ML-r2SCAN meta-GGA gives amorphous Si₃₅Se₃₇S₂₈ (remark: a learned potential made the glass) a static relative permittivity εr of 5.4. ML-r2SCAN meta-GGA gives amorphous Si₀.₅₆Al₀.₃₁Zr₀.₁₃O₀.₄₈₇N₀.₉₀₅ (remark: a learned potential made the glass) a static relative permittivity εr of 10. ML-r2SCAN meta-GGA predicts that amorphous Al68Ti32 oxide (remark: a learned potential made the glass) has a static relative permittivity εr of 14. ML-r2SCAN meta-GGA predicts that amorphous Sn63Ti26In11 oxide (remark: a learned potential made the glass) has a static relative permittivity εr of 17. ML-r2SCAN meta-GGA predicts that amorphous 65.2HfO₂·26.1SiO₂·8.7P₂O₅ (remark: a learned potential made the glass) has a static relative permittivity εr of 11. ML-r2SCAN meta-GGA predicts that amorphous Ni₄As₄₄Te₅₂ (remark: a learned potential made the glass) has a static relative permittivity εr of 25. ML-r2SCAN meta-GGA predicts that amorphous Si₀.₈₆Ti₀.₁₄O₀.₆₈₇N₀.₈₇₅ (remark: a learned potential made the glass) has a static relative permittivity εr of 8. ML-r2SCAN meta-GGA gives amorphous B46La38Al9Bi7 oxide (remark: a learned potential made the glass) a static relative permittivity εr of 14. ML-r2SCAN meta-GGA predicts that amorphous Y53Hf27Co20 oxynitride with 27% N (remark: a learned potential made the glass) has a static relative permittivity εr of 20. ML-r2SCAN meta-GGA gives amorphous 82.5Y₂O₃·11.7Al₂O₃·5.8MgO (remark: a learned potential made the glass) a static relative permittivity εr of 17. ML-r2SCAN meta-GGA predicts that amorphous Ba₄₁N₈H₅₁ (2.211 g/cc) (remark: a learned potential made the glass) has a static relative permittivity εr of 14. ML-r2SCAN meta-GGA predicts that amorphous Sb50S25Te25 (remark: a learned potential made the glass) has a static relative permittivity εr of 37. ML-r2SCAN meta-GGA gives amorphous Mg₀.₆₂Sc₀.₃₈O₀.₅₁₁N₀.₄₅₃ (remark: a learned potential made the glass) a static relative permittivity εr of 16. ML-r2SCAN meta-GGA predicts that amorphous B65Ti26Si9 oxide (remark: a learned potential made the glass) has a static relative permittivity εr of 6.5. ML-r2SCAN meta-GGA gives amorphous Zn57Sn43 oxide (remark: a learned potential made the glass) a static relative permittivity εr of 15. ML-r2SCAN meta-GGA predicts that amorphous In₁₄As₄₀Te₄₆ (remark: a learned potential made the glass) has a static relative permittivity εr of 23. ML-r2SCAN meta-GGA predicts that amorphous Zr₀.₆₁Sr₀.₁₅Si₀.₁₄Hf₀.₁O₁.₅₆₁N₀.₁₉₃ (remark: a learned potential made the glass) has a static relative permittivity εr of 19. ML-r2SCAN meta-GGA gives amorphous 62ZnO·26TiO₂·12SiO₂ (remark: a learned potential made the glass) a static relative permittivity εr of 15. ML-r2SCAN meta-GGA predicts that amorphous Ga₄₃Ge₄₈As₉ (remark: a learned potential made the glass) has a static relative permittivity εr of 20. ML-r2SCAN meta-GGA predicts that amorphous In₁₁Ge₃₅Se₁₃S₄₁ (remark: a learned potential made the glass) has a static relative permittivity εr of 18. ML-r2SCAN meta-GGA predicts that amorphous Zr72La20Hf8 oxynitride with 13% N (remark: a learned potential made the glass) has a static relative permittivity εr of 25. ML-r2SCAN meta-GGA predicts that amorphous Mg74Co26 oxide (remark: a learned potential made the glass) has a static relative permittivity εr of 11. ML-r2SCAN meta-GGA gives amorphous 19.8Nb₂O₅·34.7HfO₂·32.3ZrO₂·13.2TiO₂ (remark: a learned potential made the glass) a static relative permittivity εr of 22. ML-r2SCAN meta-GGA gives amorphous 77Ga₂O₃·23Y₂O₃ (remark: a learned potential made the glass) a static relative permittivity εr of 13.